# Approximate values from a learned model for known or invented materials (not calculations)

compound  space group  system  theory  ionization energy [eV]
InAlP2  No. 160  (11-20) slab, from the bulk band edges  ML-r²SCAN+rVV10  5.51
CH5B9Br5Cs  P4/nmm  (101) surface, from the bulk band edges  ML-r²SCAN+rVV10  6.54
YInO3  No. 62  (100) slab, from the bulk band edges  ML-r²SCAN  6.30
FeCl3  No. 148  (0001) slab, from the bulk band edges  ML-HSE06  8.56
CsAuBr6  No. 2  (001) slab, from the bulk band edges  ML-r²SCAN+rVV10  6.61
TlAsF4  No. 2  (100) slab, from the bulk band edges  ML-HSE06  7.09
MgMnSi2O6  No. 15  (001) slab, from the bulk band edges  ML-r²SCAN+U  5.80
CsAuGeSe3  No. 12  (20-1) slab, from the bulk band edges  ML-HSE06  4.95
Ag2HgGe7Te9S4  No. 35  (130) slab, from the bulk band edges  ML-r²SCAN  5.20
Sr3MgSb2O9  No. 194  (10-10) slab, from the bulk band edges  ML-r²SCAN  5.02
HfNpSc4Ag4S12  No. 2  (001) slab, from the bulk band edges  ML-HSE06  5.72
NaMnO4  No. 62  (210) slab, from the bulk band edges  ML-r²SCAN  8.28
TlOF  No. 129  (101) slab, from the bulk band edges  ML-r²SCAN  7.43
K2PtBr4  No. 123  (110) slab, from the bulk band edges  ML-HSE06  5.12
SiV3O8  No. 8  (010) slab, from the bulk band edges  ML-r²SCAN+U  5.84
Ag24OS7Br8  P-1  (010) surface, from the bulk band edges  ML-HSE06  6.43
Zn15PtO16  Cm  (110) surface, from the bulk band edges  ML-HSE06  6.07
NiC2NH2Br  No. 2  (100) slab, from the bulk band edges  ML-r²SCAN+rVV10  5.92
Rb2CdBi(SH)S3  No. 2  (010) slab, from the bulk band edges  ML-HSE06  4.86
Ba2ScNbO6  No. 14  (010) slab, from the bulk band edges  ML-HSE06  7.08
SrCa5Sb4  No. 12  (201) slab, from the bulk band edges  ML-r²SCAN+rVV10  3.03
Ca2CoWO6  No. 2  (001) slab, from the bulk band edges  ML-r²SCAN+U  3.95
V3Fe5P2O20  No. 109  (100) slab, from the bulk band edges  ML-HSE06  8.35
SrCrTeO6  No. 5  (10-1) slab, from the bulk band edges  ML-r²SCAN+U  6.18
WSN3  No. 19  (101) slab, from the bulk band edges  ML-r²SCAN+U  6.12
Zn2GeO4  No. 61  (001) slab, from the bulk band edges  ML-r²SCAN  7.38
RbFeV2O7  P21/c  (011) surface, from the bulk band edges  ML-r²SCAN+U  7.49
Y2MgTe4  No. 227  (110) slab, from the bulk band edges  ML-r²SCAN+rVV10  5.76
Li2CuBN2  No. 136  (111) slab, from the bulk band edges  ML-HSE06  4.31
Bi2GeSe4  No. 8  (13-2) slab, from the bulk band edges  ML-HSE06  5.12
Ag48HgS23  Amm2  (131) surface, from the bulk band edges  ML-r²SCAN+rVV10  5.59
SrSi4As2O12  No. 87  (120) slab, from the bulk band edges  ML-HSE06  7.64